Estimates for ideal, clean interfaces

surrogate r²SCAN+rVV10 gives Fm-3m Cs2PbCl6(100) on P4/mmm K2PtCl4(001) a work of separation per unit area of 0.48 J/m². surrogate r²SCAN+rVV10 gives rhombohedral Ni3S2(10-11) on top of InSe(0001) [P63/mmc] (remark: this method failed a lab check: work of separation) a work of separation per unit area of 0.44 J/m². surrogate r²SCAN+rVV10 predicts that the V-terminated A15-type V3Si(001)/RuAl(110) interface (remark: this method has passed no lab check, and failed one on pairs that react) has an interface separation energy of 4.21 J/m². surrogate r²SCAN+rVV10 gives hexagonal RhTe(10-10) on top of rhombohedral MgAl2Se4(0001) (remark: this method failed a lab check: work of separation) a work of separation per unit area of 0.22 J/m². surrogate r²SCAN+rVV10 gives orthorhombic PtGe2(110) on top of cubic Na(110) a work of separation per unit area of 1.16 J/m². surrogate r²SCAN+rVV10 predicts that tetragonal YSi2(001) on top of cubic Co2MnGe(110) has a work of separation per unit area of 3.34 J/m². surrogate r²SCAN+rVV10 gives cubic HoHg(110) on top of hexagonal CdSe(11-20) (remark: this method failed a lab check: work of separation) a work of separation per unit area of 1.44 J/m². surrogate r²SCAN+rVV10 predicts that Pm-3m NdCd(110) on Fdd2 Au2O3(010) (remark: this method failed a lab check: work of separation) has a work of separation per unit area of 4.95 J/m². surrogate r²SCAN+rVV10 predicts that hexagonal Be(0001) on top of hexagonal ZnO(10-10) (remark: this method failed a lab check: work of separation) has a work of separation per unit area of 1.98 J/m². surrogate r²SCAN+rVV10 gives P-421c Pd4S(110) on Fm-3m SrF2(111) (remark: this method failed a lab check: work of separation) a work of separation per unit area of 0.63 J/m². surrogate r²SCAN+rVV10 predicts that cubic K(100) on top of cubic TiIr3(100) has a work of separation per unit area of 1.55 J/m². surrogate r²SCAN+rVV10 gives orthorhombic FeAl3Si2(001) on top of tetragonal Sr3Ti2O7(001) (remark: this method failed a lab check: work of separation) a work of separation per unit area of 1.49 J/m². surrogate r²SCAN+rVV10 gives tetragonal OsAl2(101) on top of cubic MgSe2(110) a work of separation per unit area of 2.37 J/m². surrogate r²SCAN+rVV10 gives hexagonal Zr(10-11) on top of tetragonal Nb5Ge3(110) a work of separation per unit area of 3.75 J/m². surrogate r²SCAN+rVV10 gives cubic TlCl(110) on top of rhombohedral Cr2O3(01-12) a work of separation per unit area of 0.58 J/m². surrogate r²SCAN+rVV10 gives trigonal Zr5Te6(10-10) on top of tetragonal PdSe(100) (remark: this method failed a lab check: work of separation) a work of separation per unit area of 1.45 J/m².